Estimated by a model fitted to DFT

| compound | symmetry | case | functional | result |
|---|---|---|---|---|
| alpha-quartz SiO₂ | - | Li-Ba pair (Liᵢ–Ba_Si) | estimated HSE06 | E_b ((Ba_Si–Liᵢ)⁺² from Ba_Si⁺¹ + Liᵢ⁺¹, > 0 is attractive) 0.35 eV |
| ZnS | F4̄3m, #216 | Si interstitial migration, zinc-blende, charge state +4 | ML-predicted r2SCAN | migration barrier 2.08 eV |